{"formula": "tetragonal HoGa₄Pd₅", "sg": "P4/mmm", "xc": "ML-r²SCAN", "intensity reflection coefficient at 450 nm [%]": 40.1}
{"formula": "tetragonal LaAuZnAl₂", "sg": "I4̄m2", "xc": "ML-r²SCAN", "intensity reflection coefficient at 450 nm [%]": 53.8}
{"formula": "orthorhombic MgSc₃Nb₂Ag₆Bi₄", "sg": "Cmcm", "xc": "ML-r²SCAN+rVV10", "intensity reflection coefficient at 450 nm [%]": 51.7}
{"formula": "CaMn3", "sg": "P63/mmc", "xc": "ML-r²SCAN", "intensity reflection coefficient at 450 nm [%]": 44.6}
{"formula": "rhombohedral Dy₃Sc₁₁Pa₂", "sg": "R3̄m", "xc": "ML-r²SCAN", "intensity reflection coefficient at 450 nm [%]": 54.8}
{"formula": "monoclinic Mg₇Cu", "sg": "P2/m", "xc": "ML-r²SCAN", "intensity reflection coefficient at 450 nm [%]": 89.2}
{"formula": "orthorhombic CaCo₂PN", "sg": "Cmcm", "xc": "ML-r²SCAN", "intensity reflection coefficient at 450 nm [%]": 46.5}
{"formula": "Ni5Si3", "sg": "P63/mcm", "xc": "ML-r²SCAN", "intensity reflection coefficient at 450 nm [%]": 44.2}
{"formula": "monoclinic Sr₂Ru₂Sb₂N", "sg": "C2/m", "xc": "ML-r²SCAN", "intensity reflection coefficient at 450 nm [%]": 41.4}
{"formula": "HfMn2Ge2", "sg": "I4/mmm", "xc": "ML-r²SCAN", "intensity reflection coefficient at 450 nm [%]": 45.9}
{"formula": "Co3SnSb2Mo2PdRh2", "sg": "P3m1", "xc": "ML-r²SCAN", "intensity reflection coefficient at 450 nm [%]": 55.2}
{"formula": "orthorhombic Nb₂SiPt₇Rh₃", "sg": "Pnnm", "xc": "ML-r²SCAN", "intensity reflection coefficient at 450 nm [%]": 60.3}
{"formula": "cubic Pt₆Al₂B", "sg": "Fm3̄m", "xc": "ML-r²SCAN", "intensity reflection coefficient at 450 nm [%]": 57.7}
{"formula": "Sr2Cu4MgAs3", "sg": "P-4m2", "xc": "ML-r²SCAN", "intensity reflection coefficient at 450 nm [%]": 39.6}
{"formula": "trigonal K₃Fe₂AlO₉", "sg": "P3̄m1", "xc": "ML-r²SCAN+U", "intensity reflection coefficient at 450 nm [%]": 31.1}
{"formula": "tetragonal Ta₂PdPt₉", "sg": "P4/mmm", "xc": "ML-r²SCAN", "intensity reflection coefficient at 450 nm [%]": 61.2}
{"formula": "BaPt2Zn2", "sg": "P4/nmm", "xc": "ML-r²SCAN", "intensity reflection coefficient at 450 nm [%]": 48.4}
{"formula": "hexagonal BaCu₂In", "sg": "P6₃/mmc", "xc": "ML-r²SCAN", "intensity reflection coefficient at 450 nm [%]": 39.7}
{"formula": "BaSiInSn2", "sg": "Imm2", "xc": "ML-r²SCAN", "intensity reflection coefficient at 450 nm [%]": 60.2}
{"formula": "tetragonal DyPd₂Al", "sg": "P4/mmm", "xc": "ML-r²SCAN", "intensity reflection coefficient at 450 nm [%]": 40.1}
{"formula": "tetragonal La₂Ni₄InGe₃", "sg": "P4̄m2", "xc": "ML-r²SCAN", "intensity reflection coefficient at 450 nm [%]": 40.7}
{"formula": "tetragonal SrRhO₃", "sg": "I4/mcm", "xc": "ML-r²SCAN", "intensity reflection coefficient at 450 nm [%]": 32.6}
{"formula": "rhombohedral Sc₃HfAu₄", "sg": "R3̄m", "xc": "ML-r²SCAN", "intensity reflection coefficient at 450 nm [%]": 30.0}
{"formula": "HfAu2Zr", "sg": "P63/mmc", "xc": "ML-r²SCAN", "intensity reflection coefficient at 450 nm [%]": 48.6}